Values estimated by a neural network for known or invented materials.

[ML-r2SCAN+rVV10] C18H15FO (space group Pc): electron effective mass = 5.8 mₑ
[ML-r2SCAN+rVV10] Sb2S3 (space group Pnma): electron effective mass = 0.50 mₑ